Surrogate-model predictions

Q: What does ML-HSE06 give for a pair made of a S substitutional on N and a Fe interstitial in alpha-GaN?
A: The binding energy (positive if they attract) (S_N(+1) + Fe_i(0) → S_N–Fe_i(+1)) is 0.03 eV.

Task: estimate the surrogate HSE06 result for a pair made of a P substitutional on Al and an Y substitutional on Al in wurtzite AlN.
Answer: binding energy (positive if they attract) (P_Al(0) + Y_Al(0) → P_Al–Y_Al(0)) 0.57 eV

Task: estimate the surrogate HSE06 result for Nb on Al's site next to Zn on Al's site in α-Al2O3 (R-3c).
Answer: binding energy (positive if they attract) (Nb_Al(-1) + Zn_Al(-1) → Nb_Al–Zn_Al(-2)) -0.25 eV

Task: estimate the surrogate HSE06 result for a pair made of a B substitutional on Hf and a N interstitial in orthorhombic hafnium oxide HfO2 (Pca2_1).
Answer: binding energy (positive if they attract) (B_Hf(+1) + N_i(+3) → B_Hf–N_i(+4)) 3.86 eV

Q: What does ML-HSE06 give for Ge on Ga's site next to Sr on Ga's site in beta-Ga2O3 (C2/m)?
A: The binding energy (positive if they attract) (Ge_Ga(+1) + Sr_Ga(0) → Ge_Ga–Sr_Ga(+1)) is 0.23 eV.

Task: estimate the surrogate HSE06 result for In on C's site next to interstitial Na in 4H-SiC (P63mc).
Answer: binding energy (positive if they attract) (In_C(0) + Na_i(+1) → In_C–Na_i(+1)) 0.56 eV

Task: estimate the ML-HSE06 result for N on O's site next to Te on O's site in alpha-quartz SiO2 (P3221).
Answer: binding energy (positive if they attract) (between neutral defects) 0.73 eV

Q: What does ML-HSE06 give for a pair made of a C substitutional on P and a Li interstitial in zinc-blende InP (F-43m)?
A: The binding energy (positive if they attract) (C_P(-1) + Li_i(+1) → C_P–Li_i(0)) is 0.41 eV.